| formula | space group | method | result |
|---|---|---|---|
| CaNi2Al | R-3m | ML-DFT (r2SCAN) | hydrostatic bulk modulus 69 GPa |
| Ca5In2NS | P4/mmm | ML-r2SCAN+rVV10 | 33 component of the elastic stiffness tensor in Voigt notation 85 GPa |
| Sr3Er4O9 | R32 | ML-DFT (r2SCAN) | electron-polaron mass m<sub>pol</sub> 0.82 mₑ |
| SrY<sub>2</sub>O<sub>4</sub>(001) covered by GeAsSe(001) | - | ML-r2SCAN+rVV10 | shortest interatomic distance across the interface 2.80 Å |
| Y<sub>2</sub>CdIO<sub>6</sub> | #14 | ML-DFT (r2SCAN) | phonon band center 300 cm⁻¹ |
| TiRh<sub>2</sub>Ir | #123 | ML-DFT (r2SCAN) | universal elastic anisotropy index 0.54 |
| V<sub>4</sub>Fe<sub>2</sub>Au | #63 | ML-DFT (r2SCAN) | unscreened Drude plasma frequency ħω_p 3.03 eV |
| Ni<sub>7</sub>HgPd<sub>7</sub>S<sub>15</sub> | #139 | ML-DFT (r2SCAN) | imaginary dielectric function ε<sub>2</sub>(633 nm) 16.6 |